Formula; Symmetry; Case; Theory; Surface energy γ [J m⁻²]
orthorhombic Ho3Sc6CS9(001) surface; Immm; -; ML-r2SCAN+D4; 0.8
tetragonal LaAg6Zn2(001) surface; P4/mmm; -; ML-DFT (r2SCAN); 1.0
triclinic FrSb2Se4(110) surface; P-1; -; ML-DFT (r2SCAN); 0.2
cubic ScAu2Sn(111) surface; Fm-3m; -; ML-r2SCAN+rVV10; 1.0
Er2C2Te; Cmcm; (110) surface; ML-r2SCAN+rVV10; 1.1
MgInGaSe4; P4122; (111) surface; ML-r2SCAN+rVV10; 0.6
triclinic Ca3IrO5(1-10) surface; P-1; -; ML-DFT (r2SCAN); 1.1
orthorhombic ordered Ta0.5Nb0.5WS4(110) surface; Pmm2; -; ML-r2SCAN+rVV10; 1.2
Ba4SrTe5; R-3m; (11-20) surface; ML-DFT (r2SCAN); 0.5
orthorhombic LaPdB2(101) surface; Pnma; -; ML-DFT (r2SCAN); 1.2
Cs3Rb3Na2Cr4O16; P-1; (001) surface; ML-DFT (r2SCAN); 0.2
rhombohedral V2S3(10-11) surface; R-3c; -; ML-DFT (r2SCAN); 0.7